ML-r²SCAN, quasi-harmonic to first order gives FeGaOs2 (#225) an α_V/3 at room temperature (r2SCAN) of 7.2 ppm/°C.